Estimates from a network trained on simulations for known or invented materials (not calculations)

Q: What does ML-r²SCAN give for monoclinic Na₃LiHf₈V₁₂O₄₈ (space group P2₁/m)?
A: The elastic constant (C12) is 39 GPa.

Task: estimate the ML-r²SCAN result for HfCu2P (space group I41/amd).
Answer: elastic constant (C12) 136 GPa

Q: What does ML-r²SCAN give for monoclinic Mn-Pd-Au compound MnPd₈Au₂ (space group C2/m)?
A: The elastic constant (C12) is 150 GPa.

Q: What does ML-r2SCAN+rVV10 give for ReNBrF5 (space group P21/m)?
A: The elastic constant (C12) is 9 GPa.